Estimates for ideal, clean interfaces

Task: estimate the surrogate r²SCAN+rVV10 result for P6/mmm TiB2(10-12) on Fm-3m Fe3Al(110).
Answer: work of separation (WoS) 4.67 J m⁻²

Task: estimate the surrogate r²SCAN+rVV10 result for a film of Co2Si(100) on TaNi2(112).
Answer: work of separation (WoS) 5.37 J m⁻²

Task: estimate the surrogate r²SCAN+rVV10 result for a film of LiBr(100) on CaCN2(01-12).
Answer: work of separation (WoS) 0.38 J m⁻²

Q: What does surrogate r²SCAN+rVV10 give for Pb(001) on Y2Si2O7(110) (thortveitite structure) (remark: this method failed a lab check: a work of adhesion's change between two substrates)?
A: The interfacial cleavage energy is 0.46 J m⁻².

Task: estimate the surrogate r²SCAN+rVV10 result for a film of Ir(100) on MnIr(110).
Answer: work of separation (WoS) 5.66 J m⁻²

Q: What does surrogate r²SCAN+rVV10 give for Fm-3m MgS(100) on P4/nmm BaHfN2(001)?
A: The work of separation (WoS) is 0.6 J m⁻².

Task: estimate the surrogate r²SCAN+rVV10 result for a film of LaZn(110) on SrAu2O4(112) (remark: this method failed a lab check: work of separation).
Answer: work of separation (WoS) 5.06 J m⁻²

Task: estimate the surrogate r²SCAN+rVV10 result for a film of Rh2P(110) on MoN(10-10).
Answer: work of separation (WoS) 3.02 J m⁻²

Q: What does surrogate r²SCAN+rVV10 give for a film of Hf(10-11) on MnPd(110)?
A: The work of separation (WoS) is 3.85 J m⁻².

Task: estimate the surrogate r²SCAN+rVV10 result for a film of Ta2Ni(110) on MoSe2(0001) (remark: this method failed a lab check: work of separation).
Answer: work of separation (WoS) 1.71 J m⁻²

Q: What does surrogate r²SCAN+rVV10 give for Pm-3m HfIr3(111) on Pm-3m ZrRh3(100)?
A: The work of separation (WoS) is 4.87 J m⁻².

Q: What does surrogate r²SCAN+rVV10 give for a film of NdCd(100) on SrHCl(001) (remark: this method failed a lab check: work of separation)?
A: The work of separation (WoS) is 0.44 J m⁻².

Q: What does surrogate r²SCAN+rVV10 give for a film of MoSi2(110) on cubic CdSe(111)A (remark: this method failed a lab check: work of separation)?
A: The work of separation (WoS) is 1.18 J m⁻².

Task: estimate the surrogate r²SCAN+rVV10 result for a film of ScAl3(100) on NdTe(100).
Answer: work of separation (WoS) 1.26 J m⁻²

Q: What does surrogate r²SCAN+rVV10 give for a film of W5Si3(110) on RbTbSe2(10-11) (remark: this method failed a lab check: work of separation)?
A: The work of separation (WoS) is 1.15 J m⁻².

Task: estimate the surrogate r²SCAN+rVV10 result for Im-3m Fe(100) on Im-3m Li(111).
Answer: work of separation (WoS) 2.32 J m⁻²

Q: What does surrogate r²SCAN+rVV10 give for I4/mmm WSi2(001) on P4/nmm LaCuOS(001) (remark: this method failed a lab check: work of separation)?
A: The work of separation (WoS) is 2.08 J m⁻².

Q: What does surrogate r²SCAN+rVV10 give for a film of Y2C(0001) on PdCoO2(01-12)?
A: The work of separation (WoS) is 4.01 J m⁻².

Task: estimate the surrogate r²SCAN+rVV10 result for a film of tetragonal HfO2(100) on BeS(100).
Answer: work of separation (WoS) 1.59 J m⁻²

Q: What does surrogate r²SCAN+rVV10 give for a film of TiTe2(0001) on Ni2Si(001)?
A: The work of separation (WoS) is 1.17 J m⁻².

Task: estimate the surrogate r²SCAN+rVV10 result for a film of WB(112) on Ni3S2(10-11).
Answer: work of separation (WoS) 2.43 J m⁻²

Q: What does surrogate r²SCAN+rVV10 give for a film of TiSi2(111) [Fddd] on TiIr3(100)?
A: The work of separation (WoS) is 4.95 J m⁻².

Q: What does surrogate r²SCAN+rVV10 give for Fm-3m TaN(100) on P41212 SiO2(001) (remark: this method failed a lab check: work of separation)?
A: The work of separation (WoS) is 2.18 J m⁻².

Task: estimate the surrogate r²SCAN+rVV10 result for a film of Tb(10-11) on TaB2(0001).
Answer: work of separation (WoS) 4.42 J m⁻²